| Compound | Symmetry | Method | B$_{0}$ [GPa] |
|---|---|---|---|
| Er6Cu3Ge6Te4Pb | Cm | ML-r2SCAN+rVV10 | 73 |